ML-r2SCAN+rVV10 predicts that tetragonal BaF$_{2}$(100) with a NbB$_{2}$(11$\bar{2}$0) overlayer has an interface dipole Δ of 1.40 eV.
ML-DFT (r2SCAN) predicts that La$_{6}$CoRhIr$_{2}$ (space group R3) has a transverse sound velocity of 1.47 km s⁻¹.
ML-r2SCAN+rVV10 predicts that CsGdS$_{2}$ (space group P6$_{3}$/mmc) has a Debye temperature Θ$_{D}$ based on the mean phonon frequency ⟨ω⟩ of 287 K.
ML-HSE06 + SOC gives Zn$_{0.375}$Cd$_{0.625}$Se/In$_{0.1875}$Ga$_{0.8125}$As, coherently strained to (110)-oriented InP a predicted E$_{g}$(In$_{0.1875}$Ga$_{0.8125}$As) of 0.550 eV.